{"compound": "a-Al₀.₈Si₀.₂N₁.₀₇/InAs insulator-semiconductor interface", "method": "ML-r2SCAN with hybrid band edges", "remark": "a learned potential made the glass; this method failed a lab check", "conduction-band offset (Al₀.₈Si₀.₂N₁.₀₇ minus InAs) [eV]": 2.58}
{"compound": "a-MgCaO₂/GaN insulator-semiconductor interface", "method": "ML-r2SCAN with hybrid band edges", "remark": "a learned potential made the glass; this method failed a lab check", "conduction-band offset (MgCaO₂ minus GaN) [eV]": 1.03}
{"compound": "a-La₀.₈Ta₀.₂O₁.₇/SiGe₃ insulator-semiconductor interface", "method": "ML-r2SCAN with hybrid band edges", "remark": "a learned potential made the glass; this method failed a lab check", "conduction-band offset (La₀.₈Ta₀.₂O₁.₇ minus SiGe₃) [eV]": 2.53}
{"compound": "a-Tm₀.₇Si₀.₃O₁.₆₅/ML WSe₂ insulator-semiconductor interface", "method": "ML-r2SCAN with hybrid band edges", "remark": "a learned potential made the glass; this method failed a lab check; 4f levels left out", "conduction-band offset (Tm₀.₇Si₀.₃O₁.₆₅ minus WSe₂) [eV]": 2.29}
{"compound": "a-Zn₀.₉Hf₀.₁O₁.₁/Si insulator-semiconductor interface", "method": "ML-r2SCAN with hybrid band edges", "remark": "a learned potential made the glass; this method failed a lab check", "conduction-band offset (Zn₀.₉Hf₀.₁O₁.₁ minus Si) [eV]": -0.67}
{"compound": "a-GeO₁.₇₁N₀.₁₉/Ge insulator-semiconductor interface", "method": "ML-r2SCAN with hybrid band edges", "remark": "a learned potential made the glass; this method failed a lab check", "conduction-band offset (Ge₁O₁.₇₁N₀.₁₉ minus Ge) [eV]": 1.20}
{"compound": "a-La₀.₈Nd₀.₂O₁.₅/GaN insulator-semiconductor interface", "method": "ML-r2SCAN with hybrid band edges", "remark": "a learned potential made the glass; this method failed a lab check; 4f levels left out", "conduction-band offset (La₀.₈Nd₀.₂O₁.₅ minus GaN) [eV]": 1.62}
{"compound": "a-Si₀.₇Hf₀.₃O₂/GaAs insulator-semiconductor interface", "method": "ML-r2SCAN with hybrid band edges", "remark": "a learned potential made the glass; this method failed a lab check", "conduction-band offset (Si₀.₇Hf₀.₃O₂ minus GaAs) [eV]": 3.36}